Task: estimate the ML-DFT-r2SCAN result for triclinic F6LaSr in P-1, No. 2.
Answer: shear sound velocity 2.24 km/s